Properties predicted by machine learning:

compound; symmetry; functional; ordinary index no at 589 nm (E ⊥ c)
Y2Mg3N4; P63/mmc; ML-r2SCAN shifted to the HSE06 gap; 2.57